Estimates, from a fitted model

For each compound: ML-estimated volume per atom [Å³ per atom]; ML-estimated bulk modulus [GPa]; ML-estimated melting temperature T_m [K]; ML-estimated formation enthalpy [eV/atom]
hexagonal Cs3Bi2F9 (P63/mmc): 20.6, 21.6, 890, -2.67
Fe4NiGeB2: 10.02, 190, 1500, -0.24
ZnH12Te2O12: 9.64, 28.2, 550, -1.11
BiAl4Se6: 26.4, 31.1, 1300, -0.93
Li4GdAl3Ge4: 18.10, 62, 1200, -0.47
Ni5IrO12: 10.09, 129, 1200, -0.89
Cl9K2Pr4Se2: 27.7, 32.4, 1100, -2.50
RbScP2O7: 14.57, 61, 1600, -2.95